Machine-learning estimates, not calculations

cubic Fe (111)/MAX-phase Ti2AlN (0001) junction by ML-predicted r2SCAN+rVV10 -> work of separation 4.56 J/m²
hexagonal Ru (10-10)/trigonal ThCu2P2 (0001) junction by ML-predicted r2SCAN+rVV10 (remark: this method failed a lab check: work of separation) -> work of separation 3.02 J/m²
L12 NbRh3 (110)/half-Heusler NdPdBi (110) junction by ML-predicted r2SCAN+rVV10 (remark: this method failed a lab check: work of separation) -> work of separation 3.04 J/m²
Fd-3m La2Hf2O7(110) on Pnma NaMgF3(001) by ML-predicted r2SCAN+rVV10 -> work of separation 0.83 J/m²